According to ML-r2SCAN, ZnGa6 (P4/nbm) has an absorptive part of the interband relative permittivity at 1 eV of 100. At the ML-r2SCAN level, CaAlGa (P6_3/mmc) shows a minimum Drude plasma frequency over polarization directions of 2.78 eV. According to ML-r2SCAN, La3Rh2Cu4 (C2/m) has a σ_abs/V for a small spherical nanoparticle in water at λ = 700–1350 nm of 5.19 μm²/μm³. At the ML-r2SCAN+rVV10 level, Zn3Al2Te6 (R3) (absolute temperature 300 K) shows a median vg of heat-carrying phonons of 1.83 km/s. At the ML-r2SCAN level, W5As4 (I4/m) shows a R at λ = 650 nm of 50.1 %. At the ML-r2SCAN with spin–orbit coupling level, C20H32In2N6O6P2 (P-1) shows a linear spin-splitting coefficient of the conduction band of 0.0000 eV Å. At the ML-r2SCAN+rVV10 level, Sr2Sn2RuN2 (I4/mmm) shows a Young's modulus of 107 GPa. At the ML-r2SCAN+rVV10 level, Mg(CH3)2Se4 (P2_1) shows an elastic tensor component C12 of 9 GPa. According to ML-r2SCAN+rVV10, a neutral Te vacancy in Zn4TeSe3 (R3m) (Te-rich) has a net moment change of 0.00 μ_B. At the ML-r2SCAN level, YPdIn4Ge2 (R-3m) shows an ε″(633 nm) of 31.7. At the ML-r2SCAN level, Li5NBr2 (R-3m) shows a spacing of the two lowest CBs of 1.75 eV. At the ML-r2SCAN level, Al2CIr (R-3m) shows an absorptive part of the interband relative permittivity at 1.5 eV of 9.8. According to ML-HSE06, Li2Ga2O(OH)6 (Aea2) has an estimated min. direct gap of 5.81 eV. According to ML-r2SCAN, Y10CdHgMo4O26 (P-1) has a D_calc of 6.03 g/cm3. At the ML-r2SCAN level, Ac2YScS6 (P21/c) shows a refractive index of 2.52. According to ML-r2SCAN, SrW3Be (I4mm) has a CIELAB lightness of 75.4.